crystal & symmetry & functional & result \\
\hline
FeHO8Se2 & P1, No. 1 & ML-r²SCAN+U+rVV10 & energy of the lowest non-ferromagnetic order relative to the ferromagnetic state -7 meV per magnetic atom \\
CaGd2O4 & Fd-3m & ML-r²SCAN+U & ρ_calc 6.1 g/cm³ \\